ML-r²SCAN+U predicts that RbLi12UBe2Cl20 (I-4, tetragonal) has an effective hole mass of 48 m_0.
ML-r²SCAN predicts that cesium hexafluoroantimonate (R3c, rhombohedral) has an effective hole mass of 31.3 m_0.
ML-r²SCAN+rVV10 gives barium hexafluoroarsenate (P1, triclinic) an effective hole mass of 26.9 m_0.
ML-r²SCAN gives NaRhGeO4 (Cc) an effective hole mass of 4.4 m_0.
ML-r²SCAN+rVV10 gives cesium sodium lanthanum chloride (P21/c, monoclinic) an effective hole mass of 8.9 m_0.
ML-r²SCAN predicts that SrZnIrO5 (C2/c, monoclinic) has an effective hole mass of 2.73 m_0.
ML-r²SCAN+rVV10 gives C10H15N3O8 (P1) an effective hole mass of 10.6 m_0.
ML-r²SCAN predicts that SrInVF6 (P312, trigonal) has an effective hole mass of 4.1 m_0.
ML-r²SCAN gives SnAl(HPO4)(PO4)·2H2O (P21, monoclinic) an effective hole mass of 5.3 m_0.
ML-r²SCAN gives Rb3IAs2O6 (P-3m1, trigonal) an effective hole mass of 1.75 m_0.
ML-r²SCAN predicts that Sr2ZnB6O12 (P-1) has an effective hole mass of 5.1 m_0.
ML-r²SCAN gives KAsB2O6 (Cc, monoclinic) an effective hole mass of 9.8 m_0.
ML-r²SCAN+U gives CoCrSbO6 (P42nm) an effective hole mass of 4.3 m_0.
ML-r²SCAN predicts that Rb2Cd(SiO3)2 (P2/m, monoclinic) has an effective hole mass of 4.2 m_0.
ML-r²SCAN+rVV10 predicts that Al2SeOCl2 (Cm, monoclinic) has an effective hole mass of 1.36 m_0.
ML-HSE06 with spin-orbit coupling where it matters, averaged at 300 K, over all directions predicts that Be12Cd4SnSe10S7 (Fmmm) has a HSE06 mean hole effective mass mh* of 0.67 m_0.
ML-r²SCAN gives Cs2Sc2O(PO4)2 (P-1, triclinic) an effective hole mass of 14.3 m_0.
ML-r²SCAN gives NiGaNdO4 (Imma, orthorhombic) an effective hole mass of 1.36 m_0.
ML-r²SCAN+U predicts that Sr7Mn(BO3)6 (R-3, rhombohedral) has an effective hole mass of 12.6 m_0.
ML-r²SCAN+rVV10 gives SbNOF6 (I213) an effective hole mass of 23.8 m_0.
ML-r²SCAN gives benitoite-type TlGe3TaO9 an effective hole mass of 4.1 m_0.
ML-r²SCAN predicts that AsN2Li (P2/c, monoclinic) has an effective hole mass of 1.50 m_0.
ML-r²SCAN gives barium oxalate (P-1, triclinic) an effective hole mass of 4.2 m_0.
ML-r²SCAN predicts that SrLaCuS3 (Cmcm, orthorhombic) has an effective hole mass of 1.98 m_0.
ML-r²SCAN gives YScGe3N4 (P-3m1) an effective hole mass of 0.54 m_0.
ML-r²SCAN predicts that Rb4CdF6 (R-3c, rhombohedral) has an effective hole mass of 21.0 m_0.
ML-r²SCAN gives Na2TaPN4 (I-4, tetragonal) an effective hole mass of 2.12 m_0.
ML-r²SCAN+rVV10 predicts that KU3Tl2Cl12F6 (P21/m, monoclinic) has an effective hole mass of 27.7 m_0.
ML-r²SCAN+rVV10 gives ordered RaTe0.875S0.125 (P1, triclinic) an effective hole mass of 1.16 m_0.
ML-r²SCAN+rVV10 predicts that Y2HgSe4 (Fd-3m, cubic) has an effective hole mass of 0.73 m_0.
ML-r²SCAN+rVV10 predicts that K6CaF8 (Fm-3m) has an effective hole mass of 15.1 m_0.
ML-r²SCAN+rVV10 predicts that Ba2SrCa3Mg2CdAs6 (Cmc21, orthorhombic) has an effective hole mass of 0.56 m_0.